Estimates, from a fitted model

For each compound: ML-estimated volume per atom [Å³]; ML-estimated shear modulus [gigapascals]; ML-estimated bulk modulus B [gigapascals]; ML-estimated room-temperature thermal conductivity [W/(m K)]
TaMoO4 11.4, 100, 213, 4.81
GdC5.64Zr0.36N9 14.8, 20, 45.2, 5.1
VCuC 10.8, 90, 178, 14.9
Ce$_{2}$Sb$_{7}$Cu$_{9}$Pd$_{3}$ 18.6, 33, 89, 12.9
VMo$_{4}$O$_{14}$ 14.3, 29, 40.7, 2.67
Rb$_{5}$Mo$_{21}$S$_{23}$ 22, 22, 39.1, 2.36
O$_{7}$Si$_{2}$SrZn$_{2}$ 13.2, 37, 95, 2.37
Rb$_{3}$BO$_{3}$ 19.5, 11, 33.5, 1.01
CdHg$_{0.9}$Zn$_{0.1}$S$_{2}$ 25, 17, 59, 1.26
Ag$_{3}$F$_{3}$H$_{4}$N$_{2}$Ni (#15) 11.4, 13, 39.6, 0.97
V$_{2}$RbAgCl$_{4}$O$_{4}$ 20, 10, 21.2, 0.89
Na$_{1.94}$Li$_{0.06}$Ho$_{2}$B$_{2}$TeO$_{10}$ 11.9, 49, 112, 1.87
La$_{11}$C$_{8}$N$_{3}$ 21, 39, 81, 2.90
ZrSn$_{3}$Au 22, 33, 94, 13.1
S$_{1.66}$Zn$_{0.34}$O 20, 10, 14.9, 2.17
Ba$_{3}$CeOs$_{2}$O$_{9}$ 14.7, 45, 132, 1.83